Estimates, from a fitted model

Columns: ML-estimated band gap [eV]; ML-estimated electronic dielectric constant; ML-estimated shear modulus [GPa]; ML-estimated energy of formation [eV/at.]; ML-estimated volume per atom [Å³]
Pr1.8Gd0.2Li0.3Br2.92 = 0.87, 5.8, 13, -1.81, 31
RuBi24O41 = 2.34, 5.9, 28, -1.22, 16.3
Li2PdO3 = 1.84, 6.0, 56, -1.44, 9.0
K0.7Tl0.3Te2S6 = 1.79, 6.7, 9, -0.25, 27
Sr2Zn2Sb1.8Ga0.2O (#194) = 0.92, 10, 29, -1.26, 24
Cs0.96Rb0.04Cd4Ga5Te12 = 1.65, 7.5, 14, -0.52, 33
RuSi0.3Ge0.7 = 0.20, 28, 80, -0.45, 13.8
K0.02Cs0.98ClO3 = 7.64, 2.4, 7.8, -0.86, 19.5